Approximate values from a learned model (not simulated directly)

We ran ML-r2SCAN+SOC on orthorhombic Ba4 Mg2 Pb3 Se9 (Cmcm) and found that its r2SCAN gap with the coupling is 1.44 eV.
When monoclinic C3H7ClN6 (C2/m) is calculated with ML-r2SCAN+SOC, the r2SCAN gap with the coupling is 4.19 eV.
We ran ML-r2SCAN+SOC on trigonal Br6 In1 Sr1 Y1 (P312) and found that its r2SCAN gap with the coupling is 3.28 eV.
We ran ML-r2SCAN+SOC on tetragonal Cl12 Cs4 Sb1 Tl1 (I41/amd) and found that its r2SCAN gap with the coupling is 1.16 eV.
We ran ML-r2SCAN+SOC on cubic Hg1 Rb1 Te1 Tl1 (F-43m) and found that its r2SCAN gap with the coupling is 1.09 eV.
When monoclinic Nb1 O4 Te1 (C2/m) is calculated with ML-r2SCAN+SOC, the r2SCAN gap with the coupling is 0.52 eV.
When triclinic Cl1 Mo1 O4 Sc1 (P-1) is calculated with ML-r2SCAN+SOC, the r2SCAN gap with the coupling is 3.31 eV.
When Rb2NaAgSe2 (Ibam) is calculated with ML-r2SCAN+SOC, the r2SCAN gap with the coupling is 1.64 eV.